Compound  Symmetry  System  Theory  Result
Ra8ScHf3Bi4O24  Cmmm  -  ML-r²SCAN  formation enthalpy -2.70 eV atom⁻¹
SrErFe9O13  I-42m  migration of the erbium vacancy, ion charge: 3, path: the easiest  ML-r²SCAN+U on a learned potential's paths  diffusion barrier 3.00 eV